ML-r2SCAN+rVV10 with HSE06 band edges gives the LaScO3 (010)–CuZn (110) interface an n-type Schottky barrier height of 3.01 eV.

ML-r2SCAN+rVV10 with HSE06 band edges gives the corundum-type Al2O3 (0001)–NiAl (110) interface an n-type Schottky barrier height of 4.75 eV.

ML-DFT-r2SCAN predicts that TiZrCSe [P-3m1] has a shear modulus μ of 114 GPa.

ML-r2SCAN with hybrid band edges gives amorphous Y0.8Nd0.2O1.5 on 4H-SiC (remark: a learned potential made the glass; this method failed a lab check; 4f levels left out) an electron tunneling barrier of -0.16 eV.

ML-DFT (LDA) gives the (031) face of PtPdBa [Imma] a specific surface energy of 1.12 J/m².

ML-r2SCAN+rVV10 gives the IrO2 (110)/single-layer α-In2Se3 (octahedral In down) junction an unrelaxed W_sep of 0.96 J/m².

ML-r2SCAN with HSE06 band edges gives a Li-for-Sr substitution (LiSr) in Sr3BO3P [P63/mmc] (remark: further charges may be stable) a (0/-) acceptor level above the valence band of 0.68 eV.

ML-r2SCAN+rVV10 with HSE06 band edges predicts that the Ru (10-11)/single-layer WSi2N4 junction (remark: this method failed a lab check) has an n-type Schottky barrier height of 0.61 eV.